Machine-learning estimates, not calculations

Q: What does ML-predicted DFT-r2SCAN give for Ga migration by the interstitial mechanism in ZnTe (space group F-43m) (zinc-blende, charge +3)?
A: The migration barrier is 1.06 eV.

Task: estimate the ML-predicted DFT-r2SCAN result for Br migration by the interstitial mechanism in La2O3 (space group P-3m1) (hexagonal, charge -1).
Answer: migration barrier 0.9 eV

Q: What does ML-estimated DFT-r2SCAN give for Ni migration by the interstitial mechanism in SiC (space group P63mc) (4H, charge +2)?
A: The migration barrier is 2.18 eV.

Task: estimate the estimated DFT-HSE06 result for Cr migration by the interstitial mechanism in BN (space group F-43m) (zinc-blende, charge 0).
Answer: migration barrier 2.33 eV

Q: What does ML-estimated DFT-HSE06 give for P migration by the interstitial mechanism in WS2 (space group P63/mmc) (bulk 2H, charge +1)?
A: The migration barrier is 1.01 eV.

Task: estimate the ML-estimated DFT-r2SCAN result for diffusion of oxygen-site nitrogen via oxygen vacancies in β-Ga2O3 (space group C2/m) (q = +3).
Answer: migration barrier 1.89 eV

Q: What does estimated DFT-r2SCAN give for I migration by the interstitial mechanism in GaN (space group P63mc) (wurtzite, charge -1)?
A: The migration barrier is 1.14 eV.

Task: estimate the ML-DFT-HSE06 result for diffusion of interstitial arsenic in bixbyite In2O3 (space group Ia-3) (q = +1).
Answer: migration barrier 1.25 eV